Within ML-r²SCAN, Zr27TiTe26 (P-6m2) is found to have an estimated electronic band gap of 0.00 eV.